Estimated by a model fitted to DFT

cubic antiperovskite Na3OCl (110)/SiO2 (100) (I-42d) stack by ML-predicted r2SCAN+rVV10 → ideal work of separation (W_sep) 1 J/m2